Estimates from a network trained on simulations for real and hypothetical materials (not simulated directly)

[ML-r²SCAN] YPdPtIn in P-6m2, #187: mean atomic volume = 20.2 Å3/atom
[ML-r2SCAN+rVV10] Ba2Ag4SnSb3 in P4/mmm, #123: absorptance averaged over the solar spectrum in the opaque limit = 51.4 %
[ML-r²SCAN] PdTiP2 in P63mc, #186: hydrostatic bulk modulus = 144 GPa
[ML-r²SCAN] Ca3Ag2Al in P4/mmm, #123: C_abs/V of a small sphere in water (400–700 nm) = 35.8 μm²/μm³
[ML-r2SCAN+rVV10 shifted to the HSE06 gap] Na2CeHgS4 in P2/m, #10: predicted E_onset − Eg = 0.287 eV
[ML-r²SCAN] Cu3F8 in P21/c, #14: spacing of the two lowest conduction bands in the spin channel of the CBM = 0.01 eV
[ML-r2SCAN+U] BaSrB2O5 in P21/c, (011) surface: predicted Eg(surface) = 3.97 eV
[ML-r²SCAN] La2AuAl in Amm2, #38: free-carrier plasma energy without interband screening = 2.93 eV
[ML-r2SCAN+rVV10] Ga2AuGeTe4 in I-42m, #121: g(EF) = 0.372 per eV per atom
[ML-r²SCAN] CuScSeS in P3m1, #156: theoretical density = 4.63 g/cm^3
[ML-r²SCAN] K3SF in R3: largest longitudinal piezoelectric modulus d = 10.2 pC/N
[ML-r2SCAN+rVV10] La3IrS2 in I4/mmm, #139: reflectivity at 650 nm = 23.7 %
[ML-r2SCAN+SOC] Pt2ZrO6 in Pnnm: spin splitting ΔCB = 0.0 meV
[ML-HSE] LuYGa2O6 in P1, #1: bandgap calculated with spin–orbit coupling (SOC) = 5.20 eV
[ML-r2SCAN+rVV10] RbMnTe in P4/nmm, #129, evaluated at temperature T = 300 K: cutoff frequency for 50% of the phonon heat transport = 38.2 1/cm
[ML-r²SCAN] MgSb2O6 in P42/mnm, #136: ε_ionic = 5.9